# Approximate values from a learned model for materials that may not exist (not simulated directly)

hafnium aluminum nitride Hf3Al2N [P4132, no. 213], (110) facet by ML-r²SCAN => work function φ 3.9 eV
amorphous As51Al40Y9 oxide by ML-HSE06 (remark: a learned potential made the glass) => estimated Eg including tail states 4.9 eV
amorphous SiO2–HfO2 dielectric stack incorporating a layer of W–Ca–O with cation fractions of 75% W and 25% Ca by ML-r²SCAN (remark: a learned potential made the glass; this method failed a lab check; the HfO2 is largely crystalline) => Vt shift -0.37 V
VCaP2O7 [P21/c, no. 14] by ML-r2SCAN+U => estimated band-gap energy 3.1 eV
Ir (iridium) [Fm-3m, no. 225], Se in dilute solid solution by ML-r²SCAN => dissolution energy from the elemental solute 2.8 eV
AuGeSi [C2] by ML-r2SCAN+rVV10 => shear modulus G 38 GPa
I4/mcm SrS2(100) grown on Fd-3m Si(100) by ML-r2SCAN+rVV10 with HSE06 band edges => valence band offset Ev(film) − Ev(substrate) -0.4 eV
BaK5V2N12 [C2], neutral N vacancy, N-rich by ML-r²SCAN => defect formation energy 0.2 eV
mercury indium aluminum selenide HgInAlSe4 [I-4, no. 82] by ML-r2SCAN+rVV10 => effective mass (holes) 0.9 mₑ
S64Te36 glass by ML-r2SCAN+rVV10 (remark: a learned potential made the glass) => E 14 GPa
NaSbO3/Ba0.5Pb0.5Sn0.25Ti0.75O3 on PbSnO3(001) by an ML model of a dielectric-dependent hybrid + spin-orbit coupling (remark: this method failed a lab check) => valence band offset Ev(first layer) − Ev(second layer) -0.9 eV
cadmium tin telluride CdSn15Te16 [R3m, no. 160] by ML-r2SCAN+rVV10 => shear modulus G 22 GPa
cesium strontium niobium oxide Cs3Sr2Nb3O10 [P21/m, no. 11], (001) facet by ML-r2SCAN+rVV10 => work function φ 2.1 eV
P4/nmm WO3(001)/R3m NiS(10-11) by ML-r2SCAN+rVV10 (remark: this method failed a lab check) => work of separation 0.5 J m⁻²
MoSe4Cl [P-1] by ML-r2SCAN and r2SCAN+rVV10 => static dielectric constant κ 9
Zn4CrTeO10 [Pbcm] by ML-r²SCAN => effective mass (holes) 2.9 mₑ
lanthanum magnesium silicide La11Mg9Si4 [Cmmm, no. 65] by ML-r²SCAN => estimated band-gap energy 0.0 eV
NASICON-type RbSn2P3O12 by ML-r²SCAN => ε_inf 2.7
Fm-3m ZrO2(111) covered by Im-3m Na(110) by ML-r2SCAN+rVV10 with HSE06 band edges (remark: this method failed a lab check) => Ec − EF at the interface 0.3 eV
GeO2-B2O3-La2O3 glass (24.6 mol% B2O3 and 20.3 mol% La2O3, balance GeO2) by ML-r2SCAN with HSE06's shift (remark: a learned potential made the glass; this method failed a lab check) => estimated optical gap E_opt from Tauc extrapolation 5.6 eV
V3Ru4Ge [Imm2] by ML-r²SCAN => shear modulus G 110 GPa
Y4Al3Si7Ni4 [P4/mmm, no. 123] by ML-r²SCAN => ħω_p 3.3 eV
In2Ca3P4O16 [C2, no. 5] by ML-r²SCAN => effective mass (holes) 8 mₑ
SiO2-Lu2O3-B2O3 glass (21.4 mol% Lu2O3 and 16.6 mol% B2O3, balance SiO2) by ML-r2SCAN+rVV10 (remark: a learned potential made the glass) => density 4.4 g/cm3
Al0.68Mg0.32O0.52N0.54 glass by ML-r2SCAN+rVV10 (remark: a learned potential made the glass) => E 173 GPa
lithium barium cobalt oxide Li2BaCoO4 [I-42m, no. 121] by ML-HSE06 => estimated band-gap energy 2.9 eV
Sr3Ga2O6 [R-3m] by ML-r2SCAN+U and HSE06 => ε_inf 3.2
Ti-Ta-Nb compound Ti3Ta2Nb [P-1, no. 2] by ML-r²SCAN => ħω_p 3.3 eV
Li3AsO4 (lithium arsenate) [Pmn21, no. 31], (110) facet by ML-r²SCAN => ionization potential (IP) 6.5 eV
C13H15NO5 [P-1, no. 2] by ML-r2SCAN+rVV10 => effective mass of electrons 7 mₑ
FeGa2SnO6 [P1] by ML-r²SCAN (remark: without LO-TO splitting) => maximum zone-center phonon frequency (no LO-TO splitting) 667 cm^-1
SnO2-Al2O3-ZnO-In2O3 glass (28 mol% ZnO, 16.5 mol% Al2O3 and 5.5 mol% In2O3, balance SnO2) by ML-r²SCAN (remark: a learned potential made the glass) => ε(0) 13